Ca₂Sc₂SnSbPt₁₈ (P4/mmm) by ML-r²SCAN → ΔE_f -0.73 eV/atom
gallium-tellurium-selenium glass (26 at.% Ga, 40 at.% Te and 34 at.% Se) by ML-HSE06 (remark: a learned potential made the glass) → estimated energy gap excluding band tails 1.55 eV
ordered CdGe₀.₅Si₀.₅As₂ (I4̄), Si antisite on the Ge site (Si_Ge), in the growth regime where the defect forms most readily by ML-r2SCAN with HSE06 band edges (remark: further charges may be stable) → energy of defect formation with the Fermi level at the gap centre -0.01 eV
ordered In₁.₅Ga₀.₅O₃ (Pnma) by ML-PBEsol → ε_∞ 4.91
β-Al0.75In0.5Ga0.75O3/β-Al0.75In0.25GaO3 on β-Al1.25In0.25Ga0.5O3(001) by an ML model of a dielectric-dependent hybrid+SOC (remark: this method failed a lab check) → conduction band discontinuity ΔE_c (positive if higher in the second layer) 0.44 eV
Sr₅₅.₆O₂₂.₂N₂₂.₂ glass by ML-r2SCAN+rVV10 (remark: a learned potential made the glass) → material density 4.04 g/cc
Si₂₀B₁₂.₆P₂.₅O₆₅ glass by ML-r²SCAN (remark: a learned potential made the glass) → zero-frequency dielectric constant 3.71
junction between sodium tantalate and calcium hafnate, strained to PbSnO₃ (001) by an ML model of a dielectric-dependent hybrid+SOC (remark: this method failed a lab check) → valence band discontinuity ΔE_v (positive if higher in the first layer) 0.43 eV
Mg₄V₆N₁₂Po (I4̄3m), (110) face by ML-r²SCAN → VBM depth below vacuum 4.70 eV
amorphous Zn56In29Ga15 oxide by ML-r2SCAN+rVV10 (remark: a learned potential made the glass) → energy of formation from the elements -1.69 eV/atom
MnCu₂In₄ (P4/mmm), (112) face by ML-r²SCAN → E_vac − E_F 4.22 eV
LiGdTe₂ (R3̄m) by ML-r2SCAN+D4 → average LTC at 300 K excluding isotope scattering, from r2SCAN Boltzmann transport calculations 1.76 W/m·K